# ML estimates (not calculations)

an ML model of a dielectric-dependent hybrid with spin–orbit coupling run on SrₓCa₁₋ₓHfO₃ (x = 0.5)/PbZrO₃, coherently strained to (001)-oriented BiScO₃ (remark: this method failed a lab check) finished: valence band lineup (Sr₀.₅Ca₀.₅HfO₃ measured from PbZrO₃) = -1.3 eV
an ML model of a dielectric-dependent hybrid with spin–orbit coupling run on YScO₃/PbZrₓHf₁₋ₓO₃ (x = 0.75), coherently strained to (001)-oriented AgNbO₃ (remark: this method failed a lab check) finished: valence band lineup (YScO₃ measured from PbZr₀.₇₅Hf₀.₂₅O₃) = -0.8 eV
an ML model of a dielectric-dependent hybrid with spin–orbit coupling run on β-Al₁.₂₅In₀.₅Ga₀.₂₅O₃/β-Al₀.₂₅In₀.₅Ga₁.₂₅O₃, coherently strained to (010)-oriented β-Al₁.₂₅In₀.₅Ga₀.₂₅O₃ (remark: this method failed a lab check) finished: valence band lineup (β-Al₁.₂₅In₀.₅Ga₀.₂₅O₃ measured from β-Al₀.₂₅In₀.₅Ga₁.₂₅O₃) = -0.3 eV
an ML model of a dielectric-dependent hybrid with spin–orbit coupling run on KNbO₃/BiScₓIn₁₋ₓO₃ (x = 0.25), coherently strained to (001)-oriented BiSc₀.₂₅In₀.₇₅O₃ (remark: this method failed a lab check) finished: valence band lineup (KNbO₃ measured from BiSc₀.₂₅In₀.₇₅O₃) = -0.4 eV
an ML model of a dielectric-dependent hybrid with spin–orbit coupling run on PbTiO₃/LaScO₃, coherently strained to (001)-oriented Ba₀.₅Pb₀.₅Ti₀.₂₅Ge₀.₇₅O₃ (remark: this method failed a lab check) finished: valence band lineup (PbTiO₃ measured from LaScO₃) = 1.0 eV
an ML model of a dielectric-dependent hybrid with spin–orbit coupling run on PbTiO₃/AgSbO₃, coherently strained to (001)-oriented PbGeO₃ (remark: this method failed a lab check) finished: valence band lineup (PbTiO₃ measured from AgSbO₃) = 0.6 eV
an ML model of a dielectric-dependent hybrid with spin–orbit coupling run on β-AlGaO3/β-Al0.5In0.25Ga1.25O3 on β-Al0.25Ga1.75O3(001) (remark: this method failed a lab check) finished: valence band lineup (β-AlGaO₃ measured from β-Al₀.₅In₀.₂₅Ga₁.₂₅O₃) = -0.2 eV
an ML model of a dielectric-dependent hybrid with spin–orbit coupling run on LaInO3/KNbO3 on KTaO3(001) (remark: this method failed a lab check) finished: valence band lineup (LaInO₃ measured from KNbO₃) = 0.1 eV
an ML model of a dielectric-dependent hybrid with spin–orbit coupling run on SrSnO3/AgTa0.25Nb0.75O3 on NaTaO3(001) (remark: this method failed a lab check) finished: valence band lineup (SrSnO₃ measured from AgTa₀.₂₅Nb₀.₇₅O₃) = -1.6 eV
an ML model of a dielectric-dependent hybrid with spin–orbit coupling run on BaZrO3/KNb0.5Sb0.5O3 on Ba0.5Pb0.5TiO3(001) (remark: this method failed a lab check) finished: valence band lineup (BaZrO₃ measured from KNb₀.₅Sb₀.₅O₃) = 0.2 eV
an ML model of a dielectric-dependent hybrid with spin–orbit coupling run on PbSnO₃/PbZrO₃, coherently strained to (001)-oriented SrHfO₃ (remark: this method failed a lab check) finished: valence band lineup (PbSnO₃ measured from PbZrO₃) = -0.3 eV
an ML model of a dielectric-dependent hybrid with spin–orbit coupling run on β-AlₓIn₁₋ₓGaO₃ (x = 0.75)/β-AlGaO₃, coherently strained to (001)-oriented β-Al₀.₅In₀.₅GaO₃ (remark: this method failed a lab check) finished: valence band lineup (β-Al₀.₇₅In₀.₂₅GaO₃ measured from β-AlGaO₃) = 0.1 eV
an ML model of a dielectric-dependent hybrid with spin–orbit coupling run on SrₓPb₁₋ₓTiO₃ (x = 0.5)/SrTiO₃, coherently strained to (001)-oriented Sr₀.₅Pb₀.₅HfO₃ (remark: this method failed a lab check) finished: valence band lineup (Sr₀.₅Pb₀.₅TiO₃ measured from SrTiO₃) = 0.5 eV
an ML model of a dielectric-dependent hybrid with spin–orbit coupling run on junction between BiAlxLu1−xO3 (x = 0.5) and LaYO3, pseudomorphic on La0.5Bi0.5Al0.25In0.75O3(001) (remark: this method failed a lab check) finished: valence band lineup (BiAl₀.₅Lu₀.₅O₃ measured from LaYO₃) = 0.5 eV
an ML model of a dielectric-dependent hybrid with spin–orbit coupling run on K0.5Na0.5TaO3/LaAl0.25Sc0.75O3 on AgNbO3(001) (remark: this method failed a lab check) finished: valence band lineup (K₀.₅Na₀.₅TaO₃ measured from LaAl₀.₂₅Sc₀.₇₅O₃) = -0.3 eV
an ML model of a dielectric-dependent hybrid with spin–orbit coupling run on β-Al₀.₂₅In₀.₂₅Ga₁.₅O₃/β-(InₓGa₁₋ₓ)₂O₃ (x = 0.125), coherently strained to (010)-oriented β-Al₁.₂₅Ga₀.₇₅O₃ (remark: this method failed a lab check) finished: valence band lineup (β-Al₀.₂₅In₀.₂₅Ga₁.₅O₃ measured from β-In₀.₂₅Ga₁.₇₅O₃) = 0.1 eV
an ML model of a dielectric-dependent hybrid with spin–orbit coupling run on β-(AlₓGa₁₋ₓ)₂O₃ (x = 0.625)/β-(AlₓGa₁₋ₓ)₂O₃ (x = 0.75), coherently strained to (2̄01)-oriented β-AlIn₀.₂₅Ga₀.₇₅O₃ (remark: this method failed a lab check) finished: valence band lineup (β-Al₁.₂₅Ga₀.₇₅O₃ measured from β-Al₁.₅Ga₀.₅O₃) = 0.1 eV
an ML model of a dielectric-dependent hybrid with spin–orbit coupling run on Ba0.5Pb0.5Zr0.5Sn0.5O3/PbZr0.5Hf0.5O3 on SrHf0.25Ti0.75O3(001) (remark: this method failed a lab check) finished: valence band lineup (Ba₀.₅Pb₀.₅Zr₀.₅Sn₀.₅O₃ measured from PbZr₀.₅Hf₀.₅O₃) = -0.5 eV
an ML model of a dielectric-dependent hybrid with spin–orbit coupling run on NaₓAg₁₋ₓNbO₃ (x = 0.5)/Sr₀.₅Ca₀.₅Zr₀.₇₅Ti₀.₂₅O₃, coherently strained to (001)-oriented Sr₀.₅Pb₀.₅TiO₃ (remark: this method failed a lab check) finished: valence band lineup (Na₀.₅Ag₀.₅NbO₃ measured from Sr₀.₅Ca₀.₅Zr₀.₇₅Ti₀.₂₅O₃) = 1.0 eV
an ML model of a dielectric-dependent hybrid with spin–orbit coupling run on PbHfO3/BaTiO3 on BaZr0.75Ti0.25O3(001) (remark: this method failed a lab check) finished: valence band lineup (PbHfO₃ measured from BaTiO₃) = 0.4 eV
an ML model of a dielectric-dependent hybrid with spin–orbit coupling run on β-Al₀.₂₅In₀.₅Ga₁.₂₅O₃/β-(AlₓGa₁₋ₓ)₂O₃ (x = 0.375), coherently strained to (001)-oriented β-Ga₂O₃ (remark: this method failed a lab check) finished: valence band lineup (β-Al₀.₂₅In₀.₅Ga₁.₂₅O₃ measured from β-Al₀.₇₅Ga₁.₂₅O₃) = 0.2 eV
an ML model of a dielectric-dependent hybrid with spin–orbit coupling run on β-Al₁.₅In₀.₂₅Ga₀.₂₅O₃/β-(AlₓGa₁₋ₓ)₂O₃ (x = 0.625), coherently strained to (001)-oriented β-Al₀.₂₅In₀.₂₅Ga₁.₅O₃ (remark: this method failed a lab check) finished: valence band lineup (β-Al₁.₅In₀.₂₅Ga₀.₂₅O₃ measured from β-Al₁.₂₅Ga₀.₇₅O₃) = -0.1 eV
an ML model of a dielectric-dependent hybrid with spin–orbit coupling run on PbZrO₃/KTaₓSb₁₋ₓO₃ (x = 0.5), coherently strained to (001)-oriented BaHf₀.₂₅Ti₀.₇₅O₃ (remark: this method failed a lab check) finished: valence band lineup (PbZrO₃ measured from KTa₀.₅Sb₀.₅O₃) = 1.2 eV
an ML model of a dielectric-dependent hybrid with spin–orbit coupling run on β-Al₁.₂₅In₀.₅Ga₀.₂₅O₃/β-AlₓIn₁₋ₓGaO₃ (x = 0.75), coherently strained to (2̄01)-oriented β-Ga₂O₃ (remark: this method failed a lab check) finished: valence band lineup (β-Al₁.₂₅In₀.₅Ga₀.₂₅O₃ measured from β-Al₀.₇₅In₀.₂₅GaO₃) = 0.1 eV
an ML model of a dielectric-dependent hybrid with spin–orbit coupling run on β-AlₓIn₁₋ₓGaO₃ (x = 0.75)/β-(AlₓIn₁₋ₓ)₂O₃ (x = 0.75), coherently strained to (010)-oriented β-Ga₂O₃ (remark: this method failed a lab check) finished: valence band lineup (β-Al₀.₇₅In₀.₂₅GaO₃ measured from β-Al₁.₅In₀.₅O₃) = 0.3 eV
an ML model of a dielectric-dependent hybrid with spin–orbit coupling run on β-Al1.25In0.25Ga0.5O3/β-Al0.75In0.25GaO3 on β-Al0.5In1.5O3(−201) (remark: this method failed a lab check) finished: valence band lineup (β-Al₁.₂₅In₀.₂₅Ga₀.₅O₃ measured from β-Al₀.₇₅In₀.₂₅GaO₃) = -0.2 eV
an ML model of a dielectric-dependent hybrid with spin–orbit coupling run on SrSnₓTi₁₋ₓO₃ (x = 0.5)/PbTiO₃, coherently strained to (001)-oriented PbTiO₃ (remark: this method failed a lab check) finished: valence band lineup (SrSn₀.₅Ti₀.₅O₃ measured from PbTiO₃) = -1.5 eV
an ML model of a dielectric-dependent hybrid with spin–orbit coupling run on β-(AlₓGa₁₋ₓ)₂O₃ (x = 0.25)/β-Al₀.₅In₀.₂₅Ga₁.₂₅O₃, coherently strained to (010)-oriented β-AlGaO₃ (remark: this method failed a lab check) finished: valence band lineup (β-Al₀.₅Ga₁.₅O₃ measured from β-Al₀.₅In₀.₂₅Ga₁.₂₅O₃) = -0.1 eV
an ML model of a dielectric-dependent hybrid with spin–orbit coupling run on CaSnO3/LaGa0.75In0.25O3 on SrTiO3(001) (remark: this method failed a lab check) finished: valence band lineup (CaSnO₃ measured from LaGa₀.₇₅In₀.₂₅O₃) = -0.7 eV
an ML model of a dielectric-dependent hybrid with spin–orbit coupling run on CaSnO₃/LaAlO₃, coherently strained to (001)-oriented KTaO₃ (remark: this method failed a lab check) finished: valence band lineup (CaSnO₃ measured from LaAlO₃) = -0.9 eV
an ML model of a dielectric-dependent hybrid with spin–orbit coupling run on β-(AlₓGa₁₋ₓ)₂O₃ (x = 0.25)/β-AlInₓGa₁₋ₓO₃ (x = 0.5), coherently strained to (010)-oriented β-Al₁.₂₅Ga₀.₇₅O₃ (remark: this method failed a lab check) finished: valence band lineup (β-Al₀.₅Ga₁.₅O₃ measured from β-AlIn₀.₅Ga₀.₅O₃) = 0.0 eV
an ML model of a dielectric-dependent hybrid with spin–orbit coupling run on β-Al₀.₂₅In₀.₂₅Ga₁.₅O₃/β-(InₓGa₁₋ₓ)₂O₃ (x = 0.25), coherently strained to (2̄01)-oriented β-Al₁.₂₅In₀.₂₅Ga₀.₅O₃ (remark: this method failed a lab check) finished: valence band lineup (β-Al₀.₂₅In₀.₂₅Ga₁.₅O₃ measured from β-In₀.₅Ga₁.₅O₃) = -0.2 eV